Estimated by a model fitted to DFT

- Cmcm scandium monogermanide (001) on an I4/mmm indium(101) substrate: surrogate r2SCAN+rVV10 interface separation energy 1.3 J/m²
- Fm-3m nickel disilicide (110) on a Pm-3m PrHg(110) substrate: surrogate r2SCAN+rVV10 interface separation energy 2.5 J/m²
- Fd-3m LaRh2(111) on a R-3m boron subarsenide (01-12) substrate: surrogate r2SCAN+rVV10 (remark: this method failed a lab check: work of separation) interface separation energy 2.74 J/m²
- Cmc21 tungsten diphosphide (010) on a P-3m1 platinum diselenide (0001) substrate: surrogate r2SCAN+rVV10 interface separation energy 0.35 J/m²
- Im-3m Cs(111) on P-3m1 BaMg2P2(0001): surrogate r2SCAN+rVV10 (remark: this method failed a lab check: work of separation) interface separation energy 0.28 J/m²
- Fm-3m PtIn2(111) on C2/m TiO(20-1): surrogate r2SCAN+rVV10 interface separation energy 1.72 J/m²
- Cmcm zirconium disilicide (001) on a Pnma IrGe(011) substrate: surrogate r2SCAN+rVV10 interface separation energy 2.6 J/m²
- P6/mmm ScB2(0001) on Fd-3m ZrMo2(111): surrogate r2SCAN+rVV10 interface separation energy 7.89 J/m²
- Fm-3m Co2FeAl(110) on a Pa-3 platinum diphosphide (100) substrate: surrogate r2SCAN+rVV10 (remark: this method failed a lab check: work of separation) interface separation energy 3.23 J/m²
- Pm-3n V3Sb(100) on a Fm-3m tantalum carbide (100) substrate: surrogate r2SCAN+rVV10 interface separation energy 2.91 J/m²
- Fm-3m aluminum(100) on a P21/m Ta2Se3(10-1) substrate: surrogate r2SCAN+rVV10 interface separation energy 0.63 J/m²
- Fm-3m cobalt disilicide (110) on a Fm-3m barium fluoride (110) substrate: surrogate r2SCAN+rVV10 (remark: this method failed a lab check: work of separation) interface separation energy 0.52 J/m²
- P6/mmm hafnium diboride (0001) on an I4/mmm Sr3Ti2O7(001) substrate: surrogate r2SCAN+rVV10 (remark: this method failed a lab check: work of separation) interface separation energy 1.51 J/m²
- Cmcm chromium monoboride (111) on a P63/mmc niobium gallium carbide (0001) substrate: surrogate r2SCAN+rVV10 interface separation energy 5.21 J/m²
- Pnma ZrGe(010) on I-43m Pd16S7(110): surrogate r2SCAN+rVV10 interface separation energy 3.26 J/m²
- I4/mcm CoSn2(110) on I4/mmm WSi2(110): surrogate r2SCAN+rVV10 interface separation energy 2.26 J/m²
- P63/mmc rhenium(0001) on a P6/mmm titanium diboride (10-11) substrate: surrogate r2SCAN+rVV10 interface separation energy 4.57 J/m²
- P-31m ditantalum nitride (0001) on a Fm-3m neodymium monotelluride (100) substrate: surrogate r2SCAN+rVV10 interface separation energy 2.42 J/m²
- Tl(0001) on La2O3(0001) (A-type sesquioxide structure): surrogate r2SCAN+rVV10 (remark: this method failed a lab check: a work of adhesion's change between two substrates) work of interfacial separation per unit area 0.46 J/m²
- Ibam silicon diselenide (010) on a Pm-3m barium stannate (100) substrate: surrogate r2SCAN+rVV10 interface separation energy 0.39 J/m²
- Fd-3m YNi2(110) on an I4/mmm Ba4As2O(001) substrate: surrogate r2SCAN+rVV10 (remark: this method failed a lab check: work of separation) interface separation energy 1.5 J/m²
- Pm-3m CoGa(110) on a Fm-3m iridium(111) substrate: surrogate r2SCAN+rVV10 interface separation energy 4.67 J/m²
- P-6m2 gallium selenide (0001) on a P63mc cadmium sulfide (11-20) substrate: surrogate r2SCAN+rVV10 interface separation energy 0.24 J/m²
- R-3m Pt2Te3(0001) on a P63/m Nb3Se4(10-10) substrate: surrogate r2SCAN+rVV10 interface separation energy 0.86 J/m²